Predictions of a model fitted to DFT for real and hypothetical materials (not first-principles results):

We ran ML-r2SCAN on Ba3Cd5 (P63/mmc) and found that its phonon-limited resistivity at 300 K is 117 μΩ cm. When C incorporated on the O sublattice (C_O) in BiCuW2O8 (No. 2) is calculated with ML-DD-RSH-CAM (remark: further charges may be stable), the transition level above valence band (0/-1) is 1.4 eV.